Approximate values: calculated results with some random noise added.

The approximate r2SCAN with HSE06 band edges data give the φ_Bn for a HfGe/GaP(110) Schottky contact (remark: this method failed its lab check) as 0.47 eV.
For reference, the approximate HSE06 metastable triple acceptor level (3-/2-) below E_c for a defect pair of a Na substitutional on Sr and a Sr vacancy (NaSr–VSr) in tetragonal strontium titanium trioxide (I4/mcm, no. 140) (remark: sensitive to the host's soft mode; the perfect host can distort, which the reference lacks) is about 2.75 eV.
We consider In on Hf's site next to La on Hf's site in monoclinic HfO2 (P21/c) (remark: the host may rearrange around In_Hf–La_Hf(0)), for which the approximate HSE06 association energy (energy cost of separating the pair) for neutral pair from neutral constituents is about 0.77 eV.
With exchange and correlation described by approximate r2SCAN, the upper bound to the energy barrier for migration in three dimensions for migration of the C interstitial in rutile germanium(IV) oxide (net charge +4) is about 2.68 eV.
Method: approximate r2SCAN; property: donor level (0/+) above E_v; structure: C on O's site next to La on Hf's site in HfO2 (Pca21); value: about 2.19 eV.
Result for the amorphous Ti₀.₇Mg₀.₃O₁.₇/In₂AsP interface (remark: a learned potential made the glass; this method failed its lab check), approximate r2SCAN with hybrid band edges level, valence band offset (barrier for holes): about 2.14 eV.
